Machine-learning estimates, not calculations

ZrPtGe(001)/TaP(103)
functional: ML-predicted r2SCAN+rVV10
work of separation: 2.55 J/m2

CaCl2(110)/PbI2(0001)
functional: ML-predicted r2SCAN+rVV10
work of separation: 0.14 J/m2

YPt2(100)/Mg(0001)
functional: ML-predicted r2SCAN+rVV10
work of separation: 2.47 J/m2

Al(110)/Ru(0001)
functional: ML-predicted r2SCAN+rVV10
work of separation: 3.76 J/m2

Co2FeSi(100)/ZnGa2Te4(100)
functional: ML-predicted r2SCAN+rVV10
remark: this method failed a lab check: work of separation
work of separation: 1.63 J/m2

Ru5Si3(010)/Pd(100)
functional: ML-predicted r2SCAN+rVV10
work of separation: 4.06 J/m2

R-3m Ti5Al2C3(0001) on Fm-3m ThN(100)
functional: ML-predicted r2SCAN+rVV10
work of separation: 2.28 J/m2

CoGe2(110)/MgGeAs2(100)
functional: ML-predicted r2SCAN+rVV10
remark: this method failed a lab check: work of separation
work of separation: 1.96 J/m2

MoGe2(001)/Ru(10-10)
functional: ML-predicted r2SCAN+rVV10
work of separation: 4.47 J/m2

P63/mmc Mg(0001) on Pm-3m Cu3Au(111)
functional: ML-predicted r2SCAN+rVV10
work of separation: 2.31 J/m2

P6/mmm SrAg5(0001) on Fm-3m CaF2(110)
functional: ML-predicted r2SCAN+rVV10
remark: this method failed a lab check: work of separation
work of separation: 0.72 J/m2

Ni3Si(111)/Cu(100)
functional: ML-predicted r2SCAN+rVV10
work of separation: 3.64 J/m2